Task: estimate the ML-r2SCAN result for BeIn3O6 in P6_3/mmc.
Answer: predicted band gap E_g 0.00 eV

Task: estimate the ML-r2SCAN result for Pd4AgAl5 in P4/mmm.
Answer: predicted band gap E_g 0.00 eV

Task: estimate the ML-r²SCAN+U result for Mg8Fe5W3O24 in P-1.
Answer: predicted band gap E_g 0.81 eV

Q: What does ML-r2SCAN give for YbPtSn in P2221?
A: The predicted band gap E_g is 0.00 eV.

Q: What does ML-r²SCAN+rVV10 give for Y3Mg10BiC2 in F222?
A: The predicted band gap E_g is 0.00 eV.

Q: What does ML-r²SCAN+rVV10 give for Cd6Ag7Bi15Pd6 in Amm2?
A: The predicted band gap E_g is 0.00 eV.

Task: estimate the ML-revTPSS result for RhPtIr4 in F222.
Answer: predicted band gap E_g 0.00 eV

Q: What does ML-PBEsol give for TaNi3 in R-3m?
A: The predicted band gap E_g is 0.00 eV.

Q: What does ML-r²SCAN+U give for CuCa2SeO6 in P1?
A: The predicted band gap E_g is 1.75 eV.

Q: What does ML-r²SCAN+rVV10 give for YAlTe3 in Cmc21?
A: The predicted band gap E_g is 1.30 eV.

Task: estimate the ML-r2SCAN result for Cs2AuI in Fm-3m.
Answer: predicted band gap E_g 3.28 eV

Q: What does ML-r2SCAN give for Sr4AuGa in Pnma?
A: The predicted band gap E_g is 0.00 eV.

Q: What does ML-r²SCAN+rVV10 give for Rb2Pa3GeCl2F19 in C2/m?
A: The predicted band gap E_g is 3.10 eV.

Q: What does ML-r²SCAN+rVV10 give for C8H6Br2N2O in Pca2_1?
A: The predicted band gap E_g is 3.06 eV.

Task: estimate the ML-r²SCAN0 result for Rb4Au3Cl in Im-3m.
Answer: predicted band gap E_g 2.89 eV

Q: What does ML-r²SCAN+rVV10 give for Pb4SeO3 in I2_12_12_1?
A: The predicted band gap E_g is 1.48 eV.